Estimated by a model fitted to DFT

{"formula": "w-aluminum nitride", "case": "Sn_Al–Ta_Al", "xc": "ML-estimated HSE06", "remark": "shallow levels aren't counted", "(-/2-) defect level above the top of the valence band [eV]": 5.58}
{"formula": "anatase titanium dioxide", "case": "C_O–Coᵢ", "xc": "ML-estimated HSE06", "remark": "shallow levels aren't counted", "(6+/5+) defect level above the top of the valence band [eV]": 2.31}
{"formula": "α-Al2O3", "sg": "R-3c", "case": "Be on Al's site next to Zr on Al's site", "xc": "estimated HSE06", "remark": "shallow levels aren't counted", "(2+/+) defect level above the top of the valence band [eV]": 0.49}
{"formula": "monoclinic hafnium oxide", "case": "Ti_Hf–Naᵢ", "xc": "ML-HSE06", "remark": "shallow levels aren't counted", "acceptor ionization energy (0/-) [eV]": 4.94}